Learned estimates of DFT results (not simulated directly)

Calculations on Hf$_{7}$Ti$_{14}$Mn$_{5}$FeBi$_{13}$ (C2) with ML-DFT-PBEsol yield a shear modulus of 51 GPa.
With ML-DFT-PBEsol, we obtain for the Y-Pd-Pt compound Y$_{2}$PdPt (Pmn2$_{1}$) a shear modulus of 32.9 GPa.
With ML-DFT-r2SCAN, we obtain for rhodium hafnium silicide (Rh$_{2}$HfSi) (Cmcm) a shear modulus of 77 GPa.
Calculations on ScTa3C4 (Pm-3m) with ML-DFT-r2SCAN yield a shear modulus of 229 GPa.
Calculations on the La-Ti-Ir compound LaTi$_{2}$Ir$_{2}$ (I4/mmm) with ML-DFT-r2SCAN yield a shear modulus of 31.7 GPa.
Calculations on YV$_{7}$Si$_{8}$O$_{28}$ (P1) with ML-r²SCAN+U yield a shear modulus of 64 GPa.
Calculations on silver beryllium tin selenide (Ag$_{2}$BeSnSe$_{4}$) (Pc) with ML-r²SCAN+rVV10 yield a shear modulus of 17.3 GPa.
With ML-DFT-r2SCAN, we obtain for Bi3Cu2Se7Tb (C2/c) a shear modulus of 21.0 GPa.